A fitted model's guesses.

According to ML-r2SCAN, TaSbS₄ [Pc, No. 7] has a hole mass of 1.11 m_e.